Machine-learning estimates, not calculations

compound; method; remark; work of separation [J/m²]
AuSn(0001) on a TiN(100) substrate; estimated r2SCAN+rVV10; -; 1.26
Mo₃Al₂C(100) on a Be(101̄0) substrate; estimated r2SCAN+rVV10; -; 3.64
ilmenite-type CaSnO₃(0001) on a Te₄O₉(0001) substrate; estimated r2SCAN+rVV10; -; 0.88
Cu(111) on a Nb₂O₅(001) substrate; estimated r2SCAN+rVV10; this method failed a lab check: work of separation; 0.79
Fd-3m Ti2C(110) on Pm-3m BaSnO3(110); estimated r2SCAN+rVV10; this method failed a lab check: work of separation; 4.31
Ga(010) on Ta-ended Ta2N(0001) (ε-Fe2N structure); estimated r2SCAN+rVV10; this method has passed no lab check, and failed one on pairs that react; 3.73
Ta₃Al₂C(100) on a SnTe(100) substrate; estimated r2SCAN+rVV10; this method failed a lab check: work of separation; 1.94
SnF₄(001) on a NaBr(110) substrate; estimated r2SCAN+rVV10; -; 0.31